Estimated by a model fitted to DFT

Calculations on hexagonal cobalt (0001) grown on rhombohedral Sr3P2O8 (01-15) with ML-r2SCAN+rVV10 (remark: this method failed a lab check: work of separation) yield a work per unit area to separate the interface into two free surfaces of 0.86 J m⁻².
With ML-r2SCAN+rVV10, we obtain for orthorhombic scandium monogermanide (001) grown on scheelite-type SrZnF4 (001) (remark: this method failed a lab check: work of separation) a work per unit area to separate the interface into two free surfaces of 1.23 J m⁻².
With ML-r2SCAN+rVV10, we obtain for P4mm BaTiO3(100) on P4/nmm LaCuOS(102) a work per unit area to separate the interface into two free surfaces of 1.51 J m⁻².
Calculations on Fm-3m HoS(100) on R-3m MgB9N(0001) with ML-r2SCAN+rVV10 (remark: this method failed a lab check: work of separation) yield a work per unit area to separate the interface into two free surfaces of 1.52 J m⁻².
With ML-r2SCAN+rVV10, we obtain for rock-salt indium monotelluride (100) grown on rhombohedral Bi4Se3 (0001) a work per unit area to separate the interface into two free surfaces of 0.38 J m⁻².
Calculations on tetragonal titanium aluminide (110) grown on trigonal Ni2In3 (01-11) with ML-r2SCAN+rVV10 yield a work per unit area to separate the interface into two free surfaces of 2.33 J m⁻².
With ML-r2SCAN+rVV10, we obtain for orthorhombic copper monotelluride (001) grown on rhombohedral RbTbSe2 (10-14) (remark: this method failed a lab check: work of separation) a work per unit area to separate the interface into two free surfaces of 0.31 J m⁻².
Calculations on trigonal AgScSe2 (10-10) grown on rhombohedral germanium telluride (11-20) with ML-r2SCAN+rVV10 yield a work per unit area to separate the interface into two free surfaces of 0.39 J m⁻².